# Approximate values from a learned model (not first-principles results)

Compound	Method	Remark	ΔEc (barrier for electrons) [eV]
a-Si0.7Zr0.3O1.45N0.36 in contact with Ge	ML-r²SCAN with hybrid band edges	a learned potential made the glass; this method failed a lab check	2.97
a-La0.6Si0.4O1.24N0.31 in contact with GaN	ML-r²SCAN with hybrid band edges	a learned potential made the glass; this method failed a lab check	2.02